A fitted model's guesses for real and hypothetical materials:

Formula	Symmetry	Functional	Result
HfGa3	Pm-3m	ML-r2SCAN	intraband plasma energy at the r2SCAN level 8.13 eV
Be2NiCo	P4/mmm	ML-r2SCAN	Drude plasma energy ħΩ_p 5.47 eV
Mg8PdIn5	I-4	ML-r2SCAN+rVV10	Drude plasma energy ħΩ_p 4.43 eV
InCu8	P-31m	ML-r2SCAN	Drude plasma energy ħΩ_p 8.03 eV
Al5TaMg2	I4/mmm	ML-r2SCAN	Drude plasma energy ħΩ_p 4.65 eV
In3Sc5Li	P63/mcm	ML-r2SCAN	Drude plasma energy ħΩ_p 2.05 eV
Ba4SiSn3Ir4	P4mm	ML-r2SCAN	Drude plasma energy ħΩ_p 2.11 eV
Sc2Ni3Al4	Cmce	ML-r2SCAN	Drude plasma energy ħΩ_p 3.27 eV
In6Ta2Mg3Te10	P4mm	ML-r2SCAN+rVV10	Drude plasma energy ħΩ_p 1.42 eV
La2Pd5Ge	I4mm	ML-r2SCAN	Drude plasma energy ħΩ_p 2.35 eV
TiCMo2	R-3	ML-r2SCAN	Drude plasma energy ħΩ_p 3.19 eV
ZnAuNiLa2	P21/m	ML-r2SCAN	Drude plasma energy ħΩ_p 2.92 eV
Nb3Ta3Sb2	Pmm2	ML-r2SCAN	Drude plasma energy ħΩ_p 2.31 eV
LiMgSc5V2N8	P3m1	ML-r2SCAN	Drude plasma energy ħΩ_p 1.34 eV
AuCuLaSr	Amm2	ML-r2SCAN	Drude plasma energy ħΩ_p 3.60 eV
Fe2Hf2C3	C2/m	ML-r2SCAN	Drude plasma energy ħΩ_p 2.44 eV
Sc3RhC4	Immm	ML-r2SCAN	Drude plasma energy ħΩ_p 2.98 eV
PdSrBi2	Cmcm	ML-r2SCAN	Drude plasma energy ħΩ_p 3.98 eV
ZnCo4Fe	Cmmm	ML-r2SCAN	Drude plasma energy ħΩ_p 6.40 eV
Sn2Ag4Te5	R-3m	ML-r2SCAN+rVV10	Drude plasma energy ħΩ_p 2.61 eV
La16CoSi3SbAs3S8	P3m1	ML-r2SCAN+rVV10	Drude plasma energy ħΩ_p 1.65 eV
PdNiCr2	Pmmn	ML-r2SCAN	Drude plasma energy ħΩ_p 2.67 eV
Pd2RhTi5Zr2	P4/mbm	ML-r2SCAN	Drude plasma energy ħΩ_p 2.39 eV
Au2Tb3Sb	P-62m	ML-r2SCAN+rVV10, from the Fermi surface	average plasma frequency 2.67 eV